Crystal	Functional	Result
interface of AlSb with In<sub>0.8125</sub>Al<sub>0.1875</sub>As, strained to GaSb (001)	ML-HSE06 + spin-orbit coupling	predicted bandgap of In<sub>0.8125</sub>Al<sub>0.1875</sub>As 0.535 eV
interface of In<sub>0.5</sub>Al<sub>0.5</sub>As with In<sub>0.125</sub>Al<sub>0.0625</sub>Ga<sub>0.8125</sub>As<sub>0.0625</sub>Sb<sub>0.9375</sub>, strained to GaSb (110)	ML-HSE06 + spin-orbit coupling	predicted bandgap of In<sub>0.125</sub>Al<sub>0.0625</sub>Ga<sub>0.8125</sub>As<sub>0.0625</sub>Sb<sub>0.9375</sub> 0.518 eV
interface of In<sub>0.5</sub>Ga<sub>0.5</sub>As with Al<sub>0.0625</sub>Ga<sub>0.9375</sub>As, strained to In<sub>0.375</sub>Al<sub>0.625</sub>As (001)	ML-HSE06 + spin-orbit coupling	predicted bandgap of Al<sub>0.0625</sub>Ga<sub>0.9375</sub>As 0.89 eV
Si0.25Ge0.71875Sn0.03125/In0.5625Ga0.4375P on Ge0.96875Sn0.03125(001)	ML-HSE06 + spin-orbit coupling	predicted bandgap of In<sub>0.5625</sub>Ga<sub>0.4375</sub>P 1.68 eV